These calculated values have been blurred a little, so none is exact

Q: What does approximate HSE06 give for a vacancy–Ti defect pair (V_Hf–Ti_Hf) in o-HfO2 (Pca21, no. 29) (remark: the host may rearrange around Ti_Hf–v_Hf(0); the host may rearrange around Ti_Hf–v_Hf(-1); Ti_Hf–v_Hf can rearrange into a lower defect)?
A: The transition level ε(0/-1) measured from the VBM is 1.71 eV.

Q: What does approximate HSE06 give for an O–Ta defect pair (O_i–Ta_Zr) in monoclinic ZrO2 (P21/c, no. 14) (remark: Ta_Zr–O_i(+1) is lower with its parts further apart)?
A: The transition level ε(+1/-1) measured from the VBM is 1.21 eV.

Task: estimate the approximate HSE06 result for a vacancy–Be defect pair (V_O–Be_Ga) in beta-Ga2O3 (C2/m, no. 12).
Answer: transition level ε(+1/-1) measured from the VBM 3.73 eV

Task: estimate the approximate HSE06 result for Zr on Al's site next to a vacancy of N in wurtzite AlN (P63mc).
Answer: transition level ε(+2/+1) measured from the VBM 2.41 eV

Task: estimate the approximate HSE06 result for a H–H defect pair (H_i–H_i) in 4H-SiC (P63mc, no. 186).
Answer: transition level ε(0/-2) measured from the VBM 2.86 eV

Task: estimate the approximate HSE06 result for a vacancy–Mg defect pair (V_O–Mg_Ti) in rutile TiO2 (P42/mnm, no. 136) (remark: sensitive to the host's soft mode).
Answer: transition level ε(0/-1) measured from the VBM 3.01 eV

Q: What does approximate HSE06 give for a W–N defect pair (W_Hf–N_O) in ordered Hf0.5Zr0.5O2 (Pc, no. 7) (an ordered alloy) (remark: a level of N_O–W_Hf may be missing)?
A: The transition level ε(-1/-3) measured from the VBM is 5.14 eV.

Task: estimate the approximate HSE06 result for an O–vacancy defect pair (O_i–V_Si) in Si.
Answer: transition level ε(0/-1) measured from the VBM 1.13 eV

Q: What does approximate HSE06 give for a Hf–C defect pair (Hf_Si–C_Si) in β-Si3N4 (P63/m, no. 176)?
A: The transition level ε(-1/-2) measured from the VBM is 4.07 eV.

Task: estimate the approximate HSE06 result for a La–F defect pair (La_Hf–F_O) in zircon-type HfSiO4.
Answer: transition level ε(+1/0) measured from the VBM 0.45 eV

Task: estimate the approximate HSE06 result for N replacing P in GaP (remark: at or just beyond a band edge in HSE06).
Answer: transition level ε(0/-1) measured from the VBM 2.02 eV

Task: estimate the approximate HSE06 result for a P–Al defect pair (P_C–Al_C) in cubic diamond (C).
Answer: transition level ε(+1/0) measured from the VBM 0.38 eV

Task: estimate the approximate HSE06 result for an O–O defect pair (O_i–O_i) in ZnGaInO4 (P2/m, no. 10) (an ordered alloy).
Answer: transition level ε(0/-2) measured from the VBM 2.47 eV

Task: estimate the approximate HSE06 result for Cl on O's site next to Zr on Al's site in α-Al2O3 (R-3c).
Answer: transition level ε(+2/+1) measured from the VBM 5.25 eV

Q: What does approximate HSE06 give for a Ga–In defect pair (Ga_i–In_Ga) in GaN (remark: the host may rearrange around In_Ga–Ga_i(-1))?
A: The transition level ε(+1/-1) measured from the VBM is 2.79 eV.

Q: What does approximate HSE06 give for a C–As defect pair (C_As–As_B) in cubic BAs (remark: As_B–C_As(0) can rearrange into a lower defect; As_B–C_As can rearrange into a lower defect)?
A: The transition level ε(0/-1) measured from the VBM is 1.44 eV.